Machine-learning estimates for materials that may not exist (not first-principles results)

ML-r²SCAN+rVV10 run on non-crystalline (SiO2)0.788(La2O3)0.158(Al2O3)0.055 (remark: a learned potential made the glass) finished: formation energy = -3.2 eV/atom
ML-r²SCAN+rVV10 run on amorphous La70Fe30 at 2.385 g/cm³ (remark: a learned potential made the glass) finished: formation energy = 0.3 eV/atom
ML-r²SCAN+rVV10 run on non-crystalline As15Sb24S61 (remark: a learned potential made the glass) finished: formation energy = -0.1 eV/atom
ML-r²SCAN+rVV10 run on amorphous Al72P16Ti12 oxide (remark: a learned potential made the glass) finished: formation energy = -3.1 eV/atom
ML-r²SCAN+rVV10 run on non-crystalline (ZrO2)0.56(MgO)0.3(SrO)0.14 (remark: a learned potential made the glass) finished: formation energy = -3.4 eV/atom
ML-r²SCAN+rVV10 run on non-crystalline La22Se29S49 (remark: a learned potential made the glass) finished: formation energy = -1.0 eV/atom
ML-r2SCAN run on non-crystalline Ca37La19B44 (remark: a learned potential made the glass) finished: formation energy = -0.2 eV/atom
ML-r²SCAN+rVV10 run on amorphous La79Mo21 oxide (remark: a learned potential made the glass) finished: formation energy = -3.4 eV/atom
ML-r²SCAN+rVV10 run on a-Si₂₃.₁B₁₇.₅O₃₃.₃N₂₆.₁ (remark: a learned potential made the glass) finished: formation energy = -1.9 eV/atom
ML-r²SCAN+rVV10 run on non-crystalline Ge9Sb29Se62 (remark: a learned potential made the glass) finished: formation energy = -0.2 eV/atom
ML-r²SCAN+rVV10 run on non-crystalline (HfO2)0.98(Bi2O3)0.02 (remark: a learned potential made the glass) finished: formation energy = -3.7 eV/atom
ML-r²SCAN+rVV10 run on non-crystalline Si0.53Mg0.42B0.05O0.563N0.661 (remark: a learned potential made the glass) finished: formation energy = -1.9 eV/atom